Estimated by a model fitted to DFT

| Compound | Method | Work of separation [J/m²] |
|---|---|---|
| PtTe(0001) [R-3m] deposited on SiTe2(10-10) [P-3m1] | surrogate r2SCAN+rVV10 | 0.33 |
| Rb2SnCl6(110) [Fm-3m] deposited on BaSnO3(110) [Pm-3m] | surrogate r2SCAN+rVV10 | 0.37 |